The following values are all machine-learning estimates of the named functional's results, rather than calculations or measurements. Some random noise has been added.

The surrogate r2SCAN value of the interfacial work of separation (both surfaces relaxed, impurity retained by the one that binds it more strongly) for a film of TiAl(101) on Ti-ended Mn5Si3-type Ti5Si3(10-11) with F at a dose of 1.1e15 cm^-2 at the interface (remark: not checked against measurements) is 0.9 J/m².
Based on surrogate HSE06, the trap binding energy (last interstitial only, all species neutral, positive if trapped) for a vacancy decorated with four Sb on adjacent substitutional sites in Si with the Nb_i defect attached is estimated at 1.3 eV.
With the surrogate HSE06 functional, the defect-pair binding energy (all species neutral, positive for attraction) for a single Bi atom replacing Hf next to Co at an interstitial site in monoclinic HfO2 works out to 1.26 eV.
What does surrogate r2SCAN+rVV10 give for the relaxed work of separation of CoAl(110) on ε-TaN-type TaN(11-20) with 5.1 B atoms per square nanometre trapped beneath the film (remark: this method has passed no lab check, and failed one on pairs that react)? 2.5 J/m².
